# Output of a DFT surrogate (not calculations)

Crystal, Space group, Functional, Result
(2 1 -1)-oriented Hf7Zn5Fe5Pt7 surface, "Cm, no. 8", an ML model of the study of adsorption in HSE06 (starting from r²SCAN+rVV10's structures), HSE06-calculated oxygen adsorption energy ΔE_O -2.14 eV
Hf2(CN2)F6, "Cmmm, no. 65", ML-HSE06 hybrid DFT, ε∞ 2.57